| crystal | space group | functional | unscreened plasma frequency [eV] |
|---|---|---|---|
| Zn2Mg4Ba | P4_2/mnm | ML-r²SCAN | 4.05 |
| AgCuSb4 | P4/nbm | ML-r²SCAN | 5.72 |
| ZrAgSi | Pmmm | ML-r²SCAN | 3.23 |
| Au3Ni2Mg2 | C2/m | ML-r²SCAN | 4.88 |